## ordered W0.5Mo0.5Rh2(11-1) slab (No. 12)
ML-r²SCAN results
specific surface energy: 2.82 J/m2